ML estimates for materials that may not exist (not calculations).

ML-r2SCAN+rVV10 run on TiN (100) (Fm-3m) on InGaSb₂ (100) (P-4m2) [zincblende (110)] (remark: this method failed a lab check) finished: work of separation (WoS) = 0.74 J m⁻²
ML-r2SCAN+rVV10 run on MgCl₂ (0001) (P-3m1) on SiO₂ (01-11) (P3₂21) (remark: this method failed a lab check) finished: work of separation (WoS) = 0.20 J m⁻²
ML-r2SCAN+rVV10 run on TaB₂ (10-12) (P6/mmm) on NaBr (100) (Fm-3m) (remark: this method failed a lab check) finished: work of separation (WoS) = 0.72 J m⁻²
ML-r2SCAN+rVV10 run on V₂Se₉ (110) (C2/c) on ZnRh₂O₄ (110) (Fd-3m), lattice match 2 (remark: this method failed a lab check) finished: work of separation (WoS) = 1.61 J m⁻²
ML-r2SCAN+rVV10 run on TaB₂ (0001) (P6/mmm) on CuAl₂ (211) (I4/mcm) (remark: this method failed a lab check) finished: work of separation (WoS) = 4.19 J m⁻²
ML-r2SCAN+rVV10 run on ZrPtGe (001) (Pnma) on SnTe (100) (Fm-3m) (remark: this method failed a lab check) finished: work of separation (WoS) = 1.65 J m⁻²
ML-r2SCAN+rVV10 run on Mn₅Ge₃ (0001) (P6₃/mcm) on NiBr₂ (0001) (R-3m) (remark: this method failed a lab check) finished: work of separation (WoS) = 0.80 J m⁻²
ML-r2SCAN+rVV10 run on I4/mcm BaTe2(100) on P-3m1 TiS2(0001) (remark: this method failed a lab check) finished: work of separation (WoS) = 0.51 J m⁻²